Neither calculated nor measured, every value below is a machine-learned model's estimate of what the named method would find. Some random noise has been added.

Result for a film of TiN(001) on B-type pentoxide-type Nb2O5(111) with B at a coverage of 0.59 ML at the interface (remark: this method failed a lab check: a work of adhesion's change between two substrates), estimated r2SCAN+rVV10 level, interfacial work of separation: about 1.12 J/m².
The estimated HSE06 result for the pair binding energy (energy of the isolated neutral defects minus that of the neutral pair) of silicon with one O atom in an interstitial position sitting right next to a substitutional Cu atom is 0.79 eV.
Based on estimated HSE06, the neutral binding energy (referenced to the two isolated neutral defects, positive if pairing is favoured) for Nb substituting for La paired with a single La vacancy at nearest-neighbour distance in La2O3 (P-3m1) is estimated at 4.4 eV.
In the estimated r2SCAN+rVV10 description of W(110) bonded to rhombohedral perovskite-type LaAlO3(11-20) with 9.9e14 atoms/cm² of Cl in between (remark: this method failed a lab check: a work of adhesion's change between two substrates), the relaxed work of separation (cost per unit area of detaching the film, with the impurity on the more favourable face) is about 0.7 J/m2.
For the defect-pair binding energy (all species neutral, positive for attraction) for the 1NN complex of a single Ni atom replacing Ge with the Co interstitial in Ge, the estimated HSE06 value is 1.1 eV.
